compound	space group	case	functional	remark	result
Bi8In3RuV3AsO28	P1	(011) surface	ML-r2SCAN	-	E_surf 0.65 J m⁻²
Ta2O5-TiO2-La2O3-SiO2 glass (molar ratio 23.4:41.4:14.5:20.7)	-	-	ML-r²SCAN+rVV10	a learned potential made the glass	per-atom formation energy -3.27 eV per atom
TiSi2O5	P-1	-	ML-HSE06	-	estimated E_gap 1.97 eV
InP/InxGa1−xP (x = 0.3125) heterojunction on GaP(001)	-	-	ML-HSE06+SOC	this method failed a lab check	valence band offset Ev(InP) − Ev(In0.3125Ga0.6875P) 0.24 eV
cadmium titanium oxide Cd3Ti2O7	Cmc2_1	-	ML-r²SCAN and r²SCAN+rVV10	-	high-frequency dielectric constant ε∞ 5.87
MgSnF6 (magnesium hexafluorostannate)	R-3	-	ML-r2SCAN	-	total (electronic + ionic) dielectric constant 4.71
Fm-3m HfN(100) on Cmcm Al2TiO5(011)	-	-	ML-r²SCAN+rVV10 with HSE06 band edges	this method failed a lab check	n-type Schottky barrier height 0.43 eV
Pt5Ga3 deposited on CdTe(110)	-	-	ML-r2SCAN	-	interfacial energy per unit area (γ_int) 0.75 J m⁻²
Dy6H8S5	R-3m	-	ML-r²SCAN+rVV10	-	electron band mass 0.70 m_e
lithium tin germanide Li5SnGe	R3m	-	ML-r2SCAN	-	estimated E_gap 0.00 eV
P63/mmc ZrNi3(10-10) on R-3c LaAlO3(0001)	-	-	ML-r²SCAN+rVV10 with HSE06 band edges	this method failed a lab check	n-type Schottky barrier height 1.14 eV
TiPbO4	I-4m2	Ti migration by the interstitial mechanism, charge: 4, path: the easiest	ML-HSE06 on a learned potential's paths	-	migration barrier 1.66 eV
TiTaO3F3	Pnma	-	ML-r²SCAN+rVV10	-	G-modulus 50 GPa
ζ-Fe2N-type W2C(111) with a Ni(111) overlayer	-	-	ML-r²SCAN+rVV10	this method failed a lab check	interfacial cleavage energy 3.96 J m⁻²
barium hafnium sulfide Ba4HfS6	R-3c	(01-12) face, from the bulk band edges	ML-r2SCAN	-	ionization potential 3.16 eV
film of Mo3Tc on ZrO2	-	-	ML-r2SCAN	a learned potential made the glass	unrelaxed Wad 2.93 J m⁻²